Machine-learning estimates, not calculations

When fluorite-type PtIn₂(111) on a cubic MgPd(110) substrate is calculated with ML-r²SCAN+rVV10, the interfacial work of separation is 1.76 J/m².

When P-1 HfZrO4(110) [baddeleyite (110)] on Pbcm PbO(100) is calculated with ML-r²SCAN+rVV10, the interfacial work of separation is 0.6 J/m².

We ran ML-r²SCAN+rVV10 on α-Ti₃AlC₂(0001) on a cubic HfB₁₂(100) substrate and found that its interfacial work of separation is 5.21 J/m².

We ran ML-r²SCAN+rVV10 on trigonal Ti₆O(0001) on a monoclinic TaSb₂(001) substrate and found that its interfacial work of separation is 3.92 J/m².

When Pm-3m HoHg(110) on Pnma GdAlO3(001) is calculated with ML-r²SCAN+rVV10 (remark: this method failed a lab check: work of separation), the interfacial work of separation is 2.05 J/m².

We ran ML-r²SCAN+rVV10 on rhombohedral YI₃(0001) on a trigonal Tm₂O₂S(0001) substrate and found that its interfacial work of separation is 0.27 J/m².

When cubic Laves phase ScNi₂(111) on a rhombohedral KDyS₂(101̄4) substrate is calculated with ML-r²SCAN+rVV10 (remark: this method failed a lab check: work of separation), the interfacial work of separation is 1.45 J/m².

We ran ML-r²SCAN+rVV10 on Pmmn TaNi3(001) on Fm-3m PbS(100) (remark: this method failed a lab check: work of separation) and found that its interfacial work of separation is 2.19 J/m².

When tetragonal Cu₂WS₄(001) on a SiO₂(001) (I4̄2d) substrate is calculated with ML-r²SCAN+rVV10, the interfacial work of separation is 0.4 J/m².

We ran ML-r²SCAN+rVV10 on monoclinic TaSb₂(001) on an orthorhombic Zr₃AlN(010) substrate and found that its interfacial work of separation is 3.34 J/m².

When cubic YZn(111) on a trigonal MgBe₂N₂(0001) substrate is calculated with ML-r²SCAN+rVV10 (remark: this method failed a lab check: work of separation), the interfacial work of separation is 1.22 J/m².

When a Cr(110) coating on LaInO₃(100) is calculated with ML-r²SCAN+rVV10 (remark: this method failed a lab check: a work of adhesion's change between two substrates), the interfacial work of separation is 2.83 J/m².

We ran ML-r²SCAN+rVV10 on cubic ScAl₃(110) on a cubic PtSn₂(111) substrate and found that its interfacial work of separation is 1.93 J/m².

We ran ML-r²SCAN+rVV10 on hexagonal YGa₂(112̄0) on a cubic PbS(110) substrate (remark: this method failed a lab check: work of separation) and found that its interfacial work of separation is 1.15 J/m².

We ran ML-r²SCAN+rVV10 on hexagonal ScTe(101̄0) on an α-Ta(110) substrate and found that its interfacial work of separation is 1.49 J/m².

When orthorhombic IrSi(011) on a rhombohedral Bi₂Te₂S(0001) substrate is calculated with ML-r²SCAN+rVV10 (remark: this method failed a lab check: work of separation), the interfacial work of separation is 0.56 J/m².